# Surrogate-model predictions for known or invented materials

* cubic NbC(100)/orthorhombic LaRh(010) interface: ML-r2SCAN+rVV10 (remark: this method failed a lab check) ideal work of separation (W_sep) 1.7 J/m²
* ScZrCo₂(211) (space group Fm-3m, #225): ML-DFT-r2SCAN workfunction 3.5 eV
* ScCuSn₂ (space group Cmcm, #63): ML-DFT-r2SCAN plasma energy 3.7 eV
* glassy Y₀.₅₁Sr₀.₄₉O₁.₂₅₅: ML-r2SCAN+rVV10 (remark: a learned potential made the glass) Young's modulus of elasticity 72 GPa
* TiRuMo2 (space group Pmmn): ML-r2SCAN, quasi-harmonic to first order α_V/3 at 300 K (r2SCAN) 6 10⁻⁶/K
* graphite/1L-phosphorene junction: ML-r2SCAN+rVV10 unrelaxed work of separation W_sep 0.3 J/m²
* orthorhombic IrSi(101)/tetragonal ZnGeP₂(100) interface: ML-r2SCAN+rVV10 (remark: this method failed a lab check) ideal work of separation (W_sep) 1.9 J/m²
* junction between SiGe (Ge fraction 0.25) and Si on a (001) Al₀.₆₈₇₅Ga₀.₃₁₂₅As substrate: ML-HSE06 with spin–orbit coupling (remark: this method failed a lab check) band offset CBM(Si) − CBM(Si₀.₇₅Ge₀.₂₅) -0.2 eV